Machine-learning estimates, not calculations

According to ML-estimated HSE06, a substitutional N impurity neighboring a substitutional vanadium impurity in Si has an E_b (isolated defects minus complex) for neutral defects of 1.76 eV.
At the ML-estimated HSE06 level, a substitutional Sn impurity at the Zn site neighboring an interstitial Cl atom (Sn_Zn–Cl_i) in ZnO shows an E_b (isolated defects minus complex) for neutral defects of 0.06 eV.
At the ML-r2SCAN level, Cu_i diffusion in 3C-SiC (q = 0) shows a migration barrier of 1.48 eV.
At the ML-estimated r2SCAN level, Pt migration by the interstitial mechanism in MgO (Fm-3m) (rock-salt, charge +1) shows a migration barrier of 0.77 eV.
According to ML-estimated HSE06, a substitutional F impurity at the P site neighboring an interstitial K atom (F_P–K_i) in InP has an E_b (isolated defects minus complex) for Fermi energy at the conduction band edge of 0.54 eV.
According to ML-predicted HSE06, a substitutional Hf impurity at the Al site neighboring an interstitial Be atom (Hf_Al–Be_i) in alpha-Al2O3 has an E_b (isolated defects minus complex) for neutral defects of 1.51 eV.
According to ML-HSE06, an interstitial Co atom neighboring an interstitial Li atom (Co_i–Li_i) in monoclinic HfO2 has an E_b (isolated defects minus complex) for Co_i¹⁺ + Li_i¹⁺ → (Co_i-Li_i)²⁺ of -0.07 eV.
At the ML-estimated HSE06 level, a substitutional Si impurity at the Ga site neighboring a substitutional Sr impurity at the In site (Si_Ga–Sr_In) in ZnGaInO4 (P2/m) (ordered mixed crystal) shows an E_b (isolated defects minus complex) for Si_Ga¹⁺ + Sr_In¹⁻ → (Si_Ga-Sr_In)⁰ of 0.45 eV.
At the ML-HSE06 level, interstitial Cr next to interstitial F in monoclinic ZrO2 (P21/c) (remark: shallow levels aren't counted) shows a (1-/2-) charge transition level above the VBM of 4.99 eV.
According to ML-estimated HSE06, a substitutional Hf impurity at the W site neighboring a substitutional Nb impurity at the W site (Hf_W–Nb_W) in 2H-WSe2 has an E_b (isolated defects minus complex) for Hf_W¹⁻ + Nb_W¹⁻ → (Hf_W-Nb_W)²⁻ of -0.49 eV.
According to ML-predicted HSE06, an interstitial Co atom neighboring an interstitial Na atom (Co_i–Na_i) in Ge has an E_b (isolated defects minus complex) for neutral defects of 0.03 eV.
At the ML-HSE06 level, interstitial H next to interstitial K in wurtzite GaN (P63mc) shows an E_b (isolated defects minus complex) for Fermi energy at mid-gap of -0.13 eV.
According to ML-r2SCAN, Cr_i diffusion in fluorite-type CaF2 (q = +3) has a migration barrier of 2.4 eV.
At the ML-estimated r2SCAN level, Pt_i diffusion in anatase TiO2 (q = +4) shows a migration barrier of 1.9 eV.
According to estimated HSE06, O on C's site next to interstitial Na in C (Fd-3m) (remark: shallow levels aren't counted) has an acceptor ionization energy (0/1-) of 3.38 eV.
At the ML-predicted HSE06 level, a substitutional B impurity at the Si site neighboring a substitutional Zn impurity at the Si site (B_Si–Zn_Si) in quartz (SiO2) (P3221) shows an E_b (isolated defects minus complex) for B_Si⁰ + Zn_Si¹⁺ → (B_Si-Zn_Si)¹⁺ of 1.23 eV.
According to estimated HSE06, a substitutional C impurity at the Si site neighboring a Si antisite on the Ge site (C_Si–Si_Ge) in zinc-blende Si0.5Ge0.5 (ordered mixed crystal) has an E_b (isolated defects minus complex) for C_Si⁰ + Si_Ge⁰ → (C_Si-Si_Ge)⁰ of 0.18 eV.
According to estimated HSE06, a substitutional Mg impurity at the Sn site neighboring an O self-interstitial (Mg_Sn–O_i) in rutile SnO2 (P42/mnm) has an E_b (isolated defects minus complex) for Fermi energy at the valence band edge of 1.56 eV.
At the ML-HSE06 level, a substitutional Cd impurity at the Hf site neighboring a substitutional W impurity at the Hf site (Cd_Hf–W_Hf) in ordered Hf0.5Zr0.5O2 (Pc) (ordered mixed crystal) shows an E_b (isolated defects minus complex) for neutral defects of 5.36 eV.
According to estimated HSE06, a substitutional Se impurity at the As site neighboring an interstitial Co atom (Se_As–Co_i) in GaAs has an E_b (isolated defects minus complex) for neutral defects of -0.11 eV.
According to surrogate r2SCAN, Ti_i diffusion in AlN (q = +1) has a migration barrier of 2.12 eV.
According to ML-HSE06, a substitutional Fe impurity at the Ga site neighboring a substitutional Zn impurity at the Ga site (Fe_Ga–Zn_Ga) in GaSb has an E_b (isolated defects minus complex) for neutral defects of 0.02 eV.
According to estimated r2SCAN, Sb_i diffusion in tetragonal SnO (q = +3) has a migration barrier of 1.02 eV.
At the ML-predicted HSE06 level, a substitutional Ca impurity at the Ga site neighboring a substitutional La impurity at the Ga site (Ca_Ga–La_Ga) in β-Ga2O3 (C2/m) (remark: shallow levels aren't counted) shows an acceptor ionization energy (0/1-) of 1.03 eV.